compound, symmetry, functional, result
MgTa3Al3In4Pt, C2/m, ML-DFT (r2SCAN), plasma energy 2.90 eV
IrSn3Sr, #107, ML-DFT (r2SCAN), plasma energy 3.83 eV
Hf4Br2FeN, P-3m1, ML-DFT (r2SCAN), plasma energy 2.42 eV
Ca7Cs20Sc, #166, "ML-r²SCAN, from the Fermi surface", ⟨ħω_p⟩ 1.58 eV
Cu3Pb4Pd9Sn2, #107, ML-DFT (r2SCAN), plasma energy 4.55 eV
Ba2S5SbSn, #36, ML-r²SCAN+rVV10, plasma energy 2.18 eV
S2Si3Sr4, #44, ML-r²SCAN+rVV10, plasma energy 2.17 eV
AlO6SbYb2, #87, ML-DFT (r2SCAN), plasma energy 1.06 eV
Sm5SiBi4, I4/m, ML-r²SCAN+rVV10, plasma energy 2.77 eV
Ga3Ge2Y3, #63, ML-DFT (r2SCAN), plasma energy 2.97 eV
Dy11In10Ni5PdZn, #216, ML-DFT (r2SCAN), plasma energy 1.99 eV
PdSbTi, #189, "ML-r²SCAN, from the Fermi surface", ⟨ħω_p⟩ 1.36 eV
ordered Al3.5Ga0.5Ru7RhS4, #8, ML-DFT (r2SCAN), plasma energy 2.07 eV
PS8V4, #160, ML-DFT (r2SCAN), plasma energy 1.15 eV
BaTiSe2Te, P4/mmm, ML-r²SCAN+rVV10, plasma energy 1.77 eV
B2NbTi2, #107, ML-DFT (r2SCAN), plasma energy 4.34 eV
Ge4IrNPdW, #64, ML-DFT (r2SCAN), plasma energy 2.90 eV
Zr3GeSi, Cmmm, ML-DFT (r2SCAN), plasma energy 3.34 eV
As8Ru4Si4Sr, #204, ML-DFT (r2SCAN), plasma energy 1.57 eV
H9Pd3Y2, #191, ML-DFT (r2SCAN), plasma energy 4.43 eV
CoRe9Ru7Si8V2, #186, ML-DFT (r2SCAN), plasma energy 2.02 eV
CuSi3Y3, #12, ML-DFT (r2SCAN), plasma energy 2.11 eV
Al3CuPt4Sr2, #115, ML-DFT (r2SCAN), plasma energy 4.43 eV
NPtAgSr, F-43m, ML-DFT (r2SCAN), plasma energy 3.60 eV
Cr2GeInS4, #121, ML-DFT (r2SCAN), plasma energy 1.96 eV
Sc3MgO, Cm, ML-DFT (r2SCAN), plasma energy 1.70 eV
Nb5Co4Si4, I4/m, ML-DFT (r2SCAN), plasma energy 2.01 eV
ordered Sc4Al1.5In5.5Sb6Ru2, #216, ML-DFT (r2SCAN), plasma energy 1.24 eV
La2Pt2Ag, Cmmm, ML-DFT (r2SCAN), plasma energy 4.08 eV
AlO9Sr3Ti2, #164, ML-DFT (r2SCAN), plasma energy 1.65 eV
Ag5AlSi, #63, ML-DFT (r2SCAN), plasma energy 5.24 eV
Ti4Ni3, I4/mmm, "ML-r²SCAN, from the Fermi surface", ⟨ħω_p⟩ 3.63 eV